Estimated by a model fitted to DFT

* ZnSe (F-43m), Pt migration by the interstitial mechanism, zinc-blende, charge 0: ML-predicted r²SCAN migration barrier 0.63 eV
* wurtzite aluminium nitride (P63mc, #186), B interstitial migration, charge state +1: ML-predicted HSE migration barrier 1.34 eV
* bixbyite scandium(III) oxide (Ia-3, #206), Ta interstitial migration, charge state +5: ML-predicted r²SCAN migration barrier 2.69 eV
* BAs (F-43m), vanadium migration by the interstitial mechanism, zinc-blende, charge 0: estimated HSE migration barrier 2.51 eV